Approximate values from a learned model for possibly hypothetical materials (not first-principles results).

Within ML-r²SCAN, InHf$_{2}$TiTe$_{2}$ (P6$_{3}$/mmc) is found to have a G of 46.2 GPa.
Within ML-r²SCAN, Tb$_{28}$Lu$_{4}$Nb$_{16}$PtAu$_{7}$ (Pm) is found to have a G of 29.3 GPa.
Within ML-r²SCAN, Cr$_{2}$GaRh$_{3}$ (P4mm) is found to have a G of 92 GPa.
Within ML-r²SCAN+rVV10, In2Ga6AgTe4PdSe3 (P1) is found to have a G of 16.9 GPa.
FeRuCo$_{5}$Ir (Immm) was studied in ML-r²SCAN, where its G equals 99 GPa.
Within ML-r²SCAN+rVV10, HoS$_{3}$ (P2$_{1}$/m) is found to have a G of 25.4 GPa.
Within ML-r²SCAN, TaCr$_{8}$ (I4/mmm) is found to have a G of 110 GPa.
Within ML-r²SCAN, SrPd2B2C (I4/mmm) is found to have a G of 65 GPa.
Within ML-r²SCAN+rVV10, Hg4InGa7O16 (C2/m) is found to have a G of 45.0 GPa.
Ti8SiSbC3 (P-31m) was studied in ML-r²SCAN, where its G equals 84 GPa.
InAs4 (P-1) was studied in ML-r²SCAN+rVV10, where its G equals 22.4 GPa.
Within ML-r²SCAN, K$_{2}$Mg$_{2}$Si$_{2}$O$_{7}$ (P$\bar{3}$1m) is found to have a G of 80 GPa.
Sr2Ca14Al32Ni21B8Ru3 (P3m1) was studied in ML-r²SCAN, where its G equals 54 GPa.
La$_{2}$MgNi$_{4}$Ga$_{3}$ (P$\bar{4}$m2) was studied in ML-PBEsol, where its G equals 20.3 GPa.
Within ML-r²SCAN+U, FeCrMoO$_{6}$ (P4$_{2}$nm) is found to have a G of 101 GPa.
Within ML-r²SCAN, BaY$_{6}$Mg$_{2}$O$_{12}$ (P$\bar{6}$) is found to have a G of 71 GPa.
Within ML-r²SCAN, Ca$_{2}$Sc$_{11}$Sn$_{9}$Ru$_{3}$Rh$_{10}$ (I$\bar{4}$m2) is found to have a G of 55 GPa.
Within ML-r²SCAN, Sr$_{2}$Zr$_{3}$N$_{4}$ (C2/m) is found to have a G of 73 GPa.
Within ML-r²SCAN, DyZrNb$_{8}$Te$_{4}$C$_{12}$ (C2/m) is found to have a G of 59 GPa.
La$_{2}$Co$_{7}$Bi$_{2}$W$_{10}$Au$_{2}$ (R3) was studied in ML-r²SCAN, where its G equals 57 GPa.
Within ML-r²SCAN, Cr3MnGa2 (P4mm) is found to have a G of 68 GPa.
Within ML-r²SCAN, V4IrRh (P-62m) is found to have a G of 104 GPa.
SrCu$_{2}$AsTe$_{4}$ (I$\bar{4}$2m) was studied in ML-r²SCAN+rVV10, where its G equals 10.5 GPa.
Within ML-PBEsol, CoP (P63/mmc) is found to have a G of 117 GPa.